At the ML-DFT-HSE06 level, a vanadium-for-zirconium substitution in monoclinic Zr₃Sn₂Se₈ in C2/m, monoclinic (remark: further charges may be stable) shows a transition level ε(0/-1) measured down from the CBM of 0.74 eV. According to ML-HSE06 with spin–orbit coupling, the Al₀.₃₁₂₅Ga₀.₆₈₇₅As–Al₀.₇₅Ga₀.₂₅As heterointerface, coherently strained to (001)-oriented In₀.₃₁₂₅Ga₀.₆₈₇₅P has an estimated energy gap of the first layer of 1.80 eV. According to ML-DFT-r2SCAN, rhombohedral ScNbNi₂Sn₂ in R3m, rhombohedral has a width of the largest phonon bandgap of 5 1/cm. At the ML-r2SCAN+rVV10 level, Ir(001)/HfC(001) shows an interface distance d_int of 1.92 Å. At the ML-r2SCAN+rVV10 level, tetragonal Zr₂In in I4/mmm, tetragonal shows a cohesive energy Ec of 5.18 eV atom⁻¹. At the ML-DFT-r2SCAN level, cubic RaSrBiMgO₆ in F-43m, cubic shows a √⟨v_F²⟩ of 1.65 ×10⁵ m/s. According to ML-DFT-r2SCAN, a neutral Se vacancy in NaYCo6Se8 in Pm-3 has a change in net spin moment caused by a single vacancy of 0.043 Bohr magnetons. According to ML-r2SCAN+rVV10, La2InGa2 in Pbam has an atomic volume of 26.4 A^3/atom.